# Machine-learning estimates for materials that may not exist (not first-principles results)

With ML-r2SCAN+rVV10, we obtain for orthorhombic Cr₃C₂ (001) on cubic SrTiO₃ (110), coincidence cell 2 (remark: this method failed a lab check) a work of separation of 2.2 J/m².
Calculations on fluorine incorporated on the sulfur sublattice in monoclinic PdGeS₃ (C2/m) with an ML model of the study of a defect (r2SCAN+rVV10, against HSE06's band edges) (remark: further charges may be stable) yield a defect's formation energy in mid-gap, under the growth that favours it of 1.2 eV.
Calculations on the Ca₃Ru–a-Al₂O₃ interface with ML-r2SCAN (remark: a learned potential made the glass; this method failed a lab check) yield an effective work function of 3.3 eV.
With ML-HSE06, we obtain for monoclinic ordered Cd₀.₂₅Zn₀.₇₅Se (Pc) an electronic permittivity of 6.0.
With ML-r2SCAN, we obtain for hexagonal AgZn₅ intermetallic (P6̄2m) a plasma energy in r2SCAN of 7.8 eV.
Calculations on orthorhombic Sc₂CoAuGe₄ (scandium cobalt gold germanide) (Amm2) with ML-r2SCAN yield a plasma frequency of 3.6 eV.
With ML-r2SCAN, we obtain for Pt2Ga3 on Ge(110) an interface energy of 0.7 J/m².
With ML-HSE06, we obtain for In on Cd's site in MgCd7O8 (P3m1) (remark: further charges may be stable) a transition level above valence band (+1/0) of 1.4 eV.
Calculations on a gallium-on-yttrium antisite defect in orthorhombic LaYGa₂O₆ (lanthanum yttrium gallium oxide) (Pbcn) with ML-DD-RSH-CAM (remark: further charges may be stable) yield a transition level above valence band (+1/0) of 1.5 eV.
Calculations on melt-quenched amorphous Sb₃₂Si₉S₅₂Se₇ with an ML model of a learned potential yield a density of 3.7 g/cm³.
With ML-r2SCAN, we obtain for the neutral tin vacancy in triclinic Ca₆Si₂Sn₃S₁₆ (P1̄) (Sn-rich conditions) a formation energy of 2.7 eV.
With ML-r2SCAN, we obtain for orthorhombic MnPd₆Cu₅ intermetallic (Cmmm) a predicted band gap of 0.0 eV.
Calculations on a (012)-oriented surface of orthorhombic YbGaO₃ (ytterbium gallium oxide) (Pcca) (from the bulk band edges) with ML-r2SCAN yield an ionization potential of 6.4 eV.
With ML-r2SCAN, we obtain for O solute in Cu at 750 K a free energy of segregation to grain boundaries of -0.8 eV.
Calculations on orthorhombic O₂Th₂C₅ (Pbam) with ML-r2SCAN yield a shear modulus of 92 GPa.
Calculations on hexagonal Ni₂VGe (nickel vanadium germanide) (P6₃/mmc) with ML-r2SCAN yield a shear modulus of 81 GPa.
Calculations on Zr6Y2NbC2N7 (R-3m) with ML-r2SCAN yield a predicted band gap of 0.0 eV.
Calculations on cubic K₂PdCl₆ (111) on rhombohedral BiAlO₃ (112̄0) with ML-r2SCAN+rVV10 (remark: this method failed a lab check) yield a work of separation of 0.5 J/m².
With ML-r2SCAN, we obtain for orthorhombic Er₂CdS₄ (erbium cadmium sulfide) (Pbam) a shear modulus of 35 GPa.
With ML-r2SCAN, we obtain for dilute-limit Pt incorporation in bcc W a heat of solution from its element of 0.9 eV.
Calculations on the interface of β-Al₀.₅In₀.₂₅Ga₁.₂₅O₃ with β-(AlₓGa₁₋ₓ)₂O₃ (x = 0.375) on a (001) β-Al₀.₅Ga₁.₅O₃ substrate with an ML model of a dielectric-dependent hybrid+SOC (remark: this method failed a lab check) yield a hole barrier from the first layer into the second of 0.1 eV.
Calculations on the (010) surface of Mg8Zn2Ag (Immm) with ML-r2SCAN yield a work function of 3.8 eV.
With ML-r2SCAN+rVV10, we obtain for Ga2ZnTe4 (P21/c) a hole mass of 0.6 m_e.
Calculations on pyrochlore-type La₂Zr₂O₇ (110) on wurtzite-derived Mg₂PN₃ (100) with ML-r2SCAN+rVV10 (remark: this method failed a lab check) yield a work of separation of 0.9 J/m².